BiO4 sample notes — ML-estimated highest phonon frequency should be 896 cm⁻¹.
Inset: B₃K₂O₁₃Yb₅; ML-estimated highest zone-centre phonon frequency = 1200 cm⁻¹.
Mo(ClO)₂ has an ML-estimated highest zone-center phonon frequency of approximately 1014 cm⁻¹.
> what's the room-temperature ML-estimated highest zone-centre phonon frequency of NaVSe2?
291 wavenumbers
Importantly, the ML-estimated highest phonon frequency of Rb2PdBr4 is 250 wavenumbers.